Surrogate-model predictions

Zr2Si(101) [I4/mcm] covered by La(0001) [P6_3/mmc] | ML-r2SCAN+rVV10 | W_sep: 2.5 J m⁻²